# Neural-network predictions for known or invented materials (not simulated directly)

We ran ML-r²SCAN on Pd4Zn (I4/m) and found that its ε″ (interband, 3 eV) is 11. We ran ML-r²SCAN on Y2Pd5Rh5 (Pmmm) and found that its ε″ (interband, 3 eV) is 13. When Sr4RuPt (P21/m) is calculated with ML-r²SCAN, the ε″ (interband, 3 eV) is 7.1. We ran ML-r²SCAN on ScTiSi2 (R3) and found that its ε″ (interband, 3 eV) is 14. When Fe2NiGaS (P4/mmm) is calculated with ML-r²SCAN, the ε″ (interband, 3 eV) is 12. When BaMgCr2Ge (P1) is calculated with ML-r²SCAN, the ε″ (interband, 3 eV) is 12. When Sr2Sc3Bi4 (P21/c) is calculated with ML-r2SCAN+rVV10, the ε″ (interband, 3 eV) is 13. When CuSnSbSe4 (Imma) is calculated with ML-r²SCAN, the ε″ (interband, 3 eV) is 14. We ran ML-r²SCAN on Nd6CO2As3 (C2/m) and found that its ε″ (interband, 3 eV) is 7.6. We ran ML-r²SCAN on Hf2Ge2Zn (C2/m) and found that its ε″ (interband, 3 eV) is 18. We ran ML-r²SCAN on Ta2MnCo9 (P4/mmm) and found that its ε″ (interband, 3 eV) is 24. We ran ML-r²SCAN on Ba3MgNiSn13Rh3 (I4mm) and found that its ε″ (interband, 3 eV) is 14. When NiPd2Ir (P4/mmm) is calculated with ML-r²SCAN, the ε″ (interband, 3 eV) is 12. We ran ML-r²SCAN on Mg8Cu3Ni3Pd2 (Pmmm) and found that its ε″ (interband, 3 eV) is 9. When Co2Bi3Pt9Au4 (Immm) is calculated with ML-r²SCAN, the ε″ (interband, 3 eV) is 15. When Ba4Mg3Zn2 (C2/m) is calculated with ML-r²SCAN, the ε″ (interband, 3 eV) is 6.5. We ran ML-r²SCAN on Co2TlSiO (P4/mmm) and found that its ε″ (interband, 3 eV) is 11. When Cu6Ge12Bi2SbIr5Ru10 (I4/mmm) is calculated with ML-r²SCAN, the ε″ (interband, 3 eV) is 16. We ran ML-r²SCAN on Te4Ga3Ge (R-3m) and found that its ε″ (interband, 3 eV) is 17. When HfCo2Os2 (I4/mmm) is calculated with ML-r²SCAN, the ε″ (interband, 3 eV) is 23. When Sc2Co12Ge7 (Pmna) is calculated with ML-r²SCAN, the ε″ (interband, 3 eV) is 13. We ran ML-r²SCAN on Sc3Cu2Zn (P4/mmm) and found that its ε″ (interband, 3 eV) is 9. When Pd2RhSe4 (P-1) is calculated with ML-r²SCAN, the ε″ (interband, 3 eV) is 12. When Sc9Ta2TiGa3Au6 (R3m) is calculated with ML-r²SCAN, the ε″ (interband, 3 eV) is 12.